Machine-learning estimates, not calculations

With surrogate r²SCAN+rVV10, we obtain for an ε-Cu₁₅Si₄(110)/L12 Ni₃Si(110) junction a work of separation of 4.27 J/m².
With surrogate r²SCAN+rVV10, we obtain for a monoclinic Pd₅B₂(201)/tetragonal PtS(110) junction (remark: this method failed a lab check: work of separation) a work of separation of 2.21 J/m².
Calculations on Fm-3m Cu(110) on I41/amd ScVO4(100) with surrogate r²SCAN+rVV10 (remark: this method failed a lab check: work of separation) yield a work of separation of 0.91 J/m².
With surrogate r²SCAN+rVV10, we obtain for a tetragonal MoO₂(101)/orthorhombic BaAg₂(011) junction a work of separation of 1.55 J/m².
Calculations on a monoclinic Nb₆C₅(110)/orthorhombic Zr₃AlN(010) junction with surrogate r²SCAN+rVV10 yield a work of separation of 3.93 J/m².
Calculations on a fcc Rh(111)/orthorhombic CuTe(001) junction with surrogate r²SCAN+rVV10 yield a work of separation of 1.76 J/m².
Calculations on a hexagonal Be(0001)/fcc Au(111) junction with surrogate r²SCAN+rVV10 yield a work of separation of 2.64 J/m².
Calculations on CuPd(110) on LaAlO3(11−20) (rhombohedral perovskite structure) with surrogate r²SCAN+rVV10 (remark: this method failed a lab check: a work of adhesion's change between two substrates) yield a work of separation of 1.41 J/m².
With surrogate r²SCAN+rVV10, we obtain for a cubic TiRu(110)/C15 MgCu₂(111) junction a work of separation of 3.7 J/m².
With surrogate r²SCAN+rVV10, we obtain for a B2 PrMg(100)/cubic Yb(111) junction a work of separation of 1.41 J/m².
With surrogate r²SCAN+rVV10, we obtain for a hexagonal HfB₂(0001)/cubic TaN(100) junction a work of separation of 4.12 J/m².
With surrogate r²SCAN+rVV10, we obtain for the Os(0001)/RuO₂(110) (rutile type) interface (remark: this method has passed no lab check, and failed one on pairs that react) a work of separation of 2.5 J/m².
Calculations on a hexagonal AuSn(101̄0)/β′-NbRu(101) junction with surrogate r²SCAN+rVV10 yield a work of separation of 2.69 J/m².
Calculations on R-3m RbLaS2(0001) on P312 SrGeTeO6(11-22) with surrogate r²SCAN+rVV10 yield a work of separation of 0.34 J/m².
With surrogate r²SCAN+rVV10, we obtain for P-31m Ta2N(11-2-1) on P63/m Nb3Te4(10-10) a work of separation of 1.83 J/m².
With surrogate r²SCAN+rVV10, we obtain for a L10 MnPt(110)/tetragonal ZrAl₃(101) junction a work of separation of 3.6 J/m².